{"formula": "Hf6Ti9Sb5W10", "sg": "P21/m", "xc": "ML-PBEsol", "resistivity ρ at 300 K [micro-ohm cm]": 97}
{"formula": "Ni2OS", "sg": "I-42d", "case": "(112) surface", "xc": "ML-r2SCAN+rVV10", "surface formation energy [J/m²]": 0.9}
{"formula": "Mg3Si2S2", "sg": "R-3m", "xc": "ML-HSE06", "estimated VBM–CBM gap [eV]": 0.8}
{"formula": "Fr2Rb3H5", "sg": "C2/m", "xc": "ML-r2SCAN+rVV10", "electron band mass [mₑ]": 0.5}
{"formula": "Li3Lu4Mg3Ni4Bi7", "sg": "R3", "xc": "ML-r2SCANh", "ΔH_f [eV/atom]": -0.6}
{"formula": "Pb5TiO8", "sg": "Cccm", "xc": "ML-r2SCAN+rVV10", "estimated VBM–CBM gap [eV]": 1.8}
{"formula": "Ca4Pd3PtO12", "sg": "C2/c", "xc": "ML-r2SCAN+U", "estimated VBM–CBM gap [eV]": 1.1}
{"formula": "Sr2CeO4", "sg": "Pbam", "case": "magnesium on the cerium site, in the growth that favours it most", "xc": "ML-r2SCAN with HSE06 band edges", "remark": "further charges may be stable", "formation energy for E_F in the middle of the band gap [eV]": 2.0}
{"formula": "monolayer GeS in contact with In(101)", "xc": "ML-r2SCAN+rVV10 with HSE06 band edges", "remark": "this method failed a lab check", "E_c − E_F at the interface [eV]": 0.8}
{"formula": "Ta3Cr3Ti2O16", "sg": "P1", "xc": "ML-r2SCAN+U", "electron band mass [mₑ]": 4}
{"formula": "ZnMg2Si2O7", "sg": "Cmcm", "xc": "ML-r2SCAN+rVV10", "ΔH_f [eV/atom]": -2.8}
{"formula": "Cu2Al2TeSe3", "sg": "C2", "case": "antimony on the tellurium site", "xc": "ML-r2SCAN with HSE06 band edges", "remark": "further charges may be stable", "(0/−1) thermodynamic transition level above the valence band edge [eV]": 0.8}
{"formula": "MoAsO4·H2O", "sg": "C2/c", "xc": "ML-r²SCAN", "G [GPa]": 32}
{"formula": "CaPtTeO6", "sg": "P-31c", "xc": "ML-r2SCAN and HSE06", "static dielectric constant ε_0": 9}
{"formula": "Gd2LuInS6", "sg": "Immm", "xc": "ML-HSE06", "estimated VBM–CBM gap [eV]": 2.2}
{"formula": "Cs2Ga2TcP8", "sg": "I-4c2", "xc": "ML-r2SCAN+rVV10", "electron band mass [mₑ]": 2.3}
{"formula": "junction between In0.0625Al0.9375Sb and In0.3125Al0.6875As on a (001) Zn0.125Cd0.875Se substrate", "xc": "ML-HSE06+SOC", "remark": "this method failed a lab check", "conduction band step from the first layer to the second layer [eV]": -0.4}
{"formula": "Ti2Nb5Ge", "sg": "I4mm", "xc": "ML-r²SCAN", "ΔH_f [eV/atom]": -0.2}
{"formula": "BaThTe3", "sg": "I-4m2", "xc": "ML-r2SCAN+rVV10", "remark": "without LO-TO splitting", "highest phonon wavenumber at q = 0 (without LO–TO splitting) [1/cm]": 146}
{"formula": "P-4m2 AlGaAs2(112) [zincblende (110)] on Pnma LaYO3(001), fit 4", "xc": "ML-r2SCAN+rVV10", "remark": "this method failed a lab check", "work of separation per unit area [J/m²]": 1.8}
{"formula": "C6H5BKN3", "sg": "P-1", "xc": "ML-r2SCAN+rVV10", "electron band mass [mₑ]": 6}
{"formula": "film of TmN(100) [Fm-3m] on Gd2Ti2O7(100) [Fd-3m]", "xc": "ML-r2SCAN+rVV10 with HSE06 band edges", "remark": "4f levels left out", "valence band step from the substrate to the film [eV]": 2.8}
{"formula": "I4/mmm La2BiO2(103) on I4/mmm Li2CN2(213)", "xc": "ML-r2SCAN+rVV10 with HSE06 band edges", "remark": "this method failed a lab check", "E_c − E_F at the interface [eV]": 2.2}
{"formula": "CuAlAs2", "sg": "P-421m", "xc": "an ML model of an optimally tuned hybrid with spin-orbit coupling", "estimated VBM–CBM gap [eV]": 0.9}